Machine-learning estimates, not calculations

| Compound | Theory | Remark | Result |
|---|---|---|---|
| VRh₃(100) (Pm3̄m)/ThIr₅(0001) (P6/mmm) junction | ML-r²SCAN+rVV10 | - | interface separation energy 5.74 J/m^2 |
| Co₂MnSi(110) (Fm3̄m)/SrHCl(001) (P4/nmm) junction | ML-r²SCAN+rVV10 | this method failed a lab check: work of separation | interface separation energy 0.37 J/m^2 |
| P63/mmc Ti2GaC(0001) on Fd-3m LaRh2(111) | ML-r²SCAN+rVV10 | - | interface separation energy 3.14 J/m^2 |
| Ta₄AlC₃(0001) (P6₃/mmc)/HfW₂(110) (Fd3̄m) junction | ML-r²SCAN+rVV10 | - | interface separation energy 4.87 J/m^2 |
| Fd-3m MgCu2(110) on P63/mmc NiAs(10-10) | ML-r²SCAN+rVV10 | - | interface separation energy 2.45 J/m^2 |
| Fm-3m YP(100) on Fm-3m Au(110) | ML-r²SCAN+rVV10 | - | interface separation energy 1.66 J/m^2 |
| MgSe₂(100) (Pa3̄)/BeO₂H₂(001) (P2₁2₁2₁) junction | ML-r²SCAN+rVV10 | - | interface separation energy 0.92 J/m^2 |
| Pm-3n Mo3Si(110) on Fd-3m MgCu2(110) | ML-r²SCAN+rVV10 | - | interface separation energy 4.76 J/m^2 |
| I4/mcm Mo5Si3(100) on P4/mmm K2PdCl4(001) | ML-r²SCAN+rVV10 | this method failed a lab check: work of separation | interface separation energy 1.57 J/m^2 |
| SrAu₂O₄(110) (I4₁/a)/Cu₂GeSe₃(010) (Cc) junction | ML-r²SCAN+rVV10 | - | interface separation energy 1.6 J/m^2 |
| Cmcm ZrSi(001) on R-3m RbHoO2(10-14) | ML-r²SCAN+rVV10 | this method failed a lab check: work of separation | interface separation energy 1.12 J/m^2 |
| TiO2-terminated cubic perovskite-type SrTiO₃(001)–Cd(0001) interface | ML-r²SCAN+rVV10 | this method failed a lab check: a work of adhesion's change between two substrates | work of interfacial separation per unit area 0.69 J/m^2 |
| Ta₂N(0001) (P3̄1m)/BeF₂(101̄0) (P3₁21) junction | ML-r²SCAN+rVV10 | this method failed a lab check: work of separation | interface separation energy 1.33 J/m^2 |
| PdSb₂(111) (Pa3̄)/OsAl₂(110) (I4/mmm) junction | ML-r²SCAN+rVV10 | this method failed a lab check: work of separation | interface separation energy 2.66 J/m^2 |
| P6/mmm NbAu2(10-10) on P63/mmc MoS2(0001) | ML-r²SCAN+rVV10 | this method failed a lab check: work of separation | interface separation energy 1.74 J/m^2 |
| Ta₂AlC(0001) (P6₃/mmc)/Y₅Si₃(0001) (P6₃/mcm) junction | ML-r²SCAN+rVV10 | - | interface separation energy 3.7 J/m^2 |
| YPt₂(111) (Fd3̄m)/K₂MgH₄(001) (I4/mmm) junction | ML-r²SCAN+rVV10 | this method failed a lab check: work of separation | interface separation energy 0.97 J/m^2 |
| I-4 Ni3P(101) on Pm-3m HfRu(110) | ML-r²SCAN+rVV10 | - | interface separation energy 4.18 J/m^2 |
| Ti₂GaN(0001) (P6₃/mmc)/RuB₂(100) (Pmmn) junction | ML-r²SCAN+rVV10 | - | interface separation energy 4.92 J/m^2 |
| CuPd(110) on Al-ended Ti2AlC(0001) (211 MAX structure) | ML-r²SCAN+rVV10 | this method has passed no lab check, and failed one on pairs that react | work of interfacial separation per unit area 4 J/m^2 |
| CuS₂(110) (Pa3̄)/VB₂(101̄1) (P6/mmm) junction | ML-r²SCAN+rVV10 | - | interface separation energy 1.96 J/m^2 |
| In₂O₃(011̄2) (corundum type)–Al(001) interface | ML-r²SCAN+rVV10 | this method failed a lab check: a work of adhesion's change between two substrates | work of interfacial separation per unit area 2.3 J/m^2 |
| TaAs₂(101̄) (C2/m)/Er(0001) (P6₃/mmc) junction | ML-r²SCAN+rVV10 | - | interface separation energy 3.03 J/m^2 |
| W5Si3-type W₅Si₃(101)–Nb(110) interface | ML-r²SCAN+rVV10 | this method has passed no lab check, and failed one on pairs that react | work of interfacial separation per unit area 4.44 J/m^2 |